Task: estimate the ML-r2SCAN+rVV10 result for tetragonal MgPr2Se4 in I-4, no. 82 (remark: 4f levels left out).
Answer: predicted band gap 1.79 eV

Q: What does ML-PBEsol give for orthorhombic VAsO in Imma, no. 74?
A: The predicted band gap is 0.00 eV.

Task: estimate the ML-r2SCAN result for orthorhombic LaYCo2 in Amm2, no. 38.
Answer: predicted band gap 0.00 eV

Q: What does ML-r2SCAN+rVV10 give for orthorhombic SrSSb2 in Cmcm, no. 63?
A: The predicted band gap is 0.00 eV.

Q: What does ML-r2SCAN give for rhombohedral BaSr3Ni3Pd6Pt3 in R-3m, no. 166?
A: The predicted band gap is 0.00 eV.

Task: estimate the ML-r2SCAN result for Y6PdPt2 in P-31m.
Answer: predicted band gap 0.00 eV

Task: estimate the ML-TASK result for orthorhombic CrAlGeO5 in Pbam, no. 55.
Answer: predicted band gap 3.28 eV

Q: What does ML-r2SCAN give for orthorhombic NdScCu5Ni10 in Ccce, no. 68 (remark: 4f levels left out)?
A: The predicted band gap is 0.00 eV.

Task: estimate the ML-r2SCAN+U result for orthorhombic Bi2InO5 in Pnma, no. 62.
Answer: predicted band gap 0.00 eV

Q: What does ML-r2SCAN+rVV10 give for orthorhombic Ca2Ag5Zn5 in Pmmm, no. 47?
A: The predicted band gap is 0.00 eV.

Q: What does ML-r2SCAN give for orthorhombic V2HfN3 in Immm, no. 71?
A: The predicted band gap is 0.00 eV.

Q: What does ML-r2SCAN give for cubic Ta3Ti3Al4Ag2C2 in Fd-3m, no. 227?
A: The predicted band gap is 0.00 eV.

Q: What does ML-r2SCAN+rVV10 give for monoclinic Ba6RhSe2I3 in C2/m, no. 12?
A: The predicted band gap is 0.00 eV.

Task: estimate the ML-r2SCAN result for monoclinic Nb2NiAs3 in C2/m, no. 12.
Answer: predicted band gap 0.00 eV

Task: estimate the ML-r2SCAN+rVV10 result for rhombohedral Bi8S9 in R-3m, no. 166.
Answer: predicted band gap 0.00 eV

Q: What does ML-r2SCAN give for orthorhombic TaBi2 in Pnma, no. 62?
A: The predicted band gap is 0.00 eV.